- Ca1 O6 Se1 Ti1 [P-31c]: ML-r²SCAN predicted band gap 2.79 eV
- RuSF3 [P212121], at 300 K: ML-r²SCAN isotopically pure lattice thermal conductivity 2.89 W/(m K)
- Li2BaSiO4 (lithium barium orthosilicate) [P6_3cm]: ML-r²SCANh (remark: without LO-TO splitting) highest zone-center phonon 982 cm-1
- CdZnS2 [R-3m], Cr on Zn's site: ML-r²SCAN+rVV10 with HSE06 band edges (remark: further charges may be stable) transition level above valence band (+1/0) 1.03 eV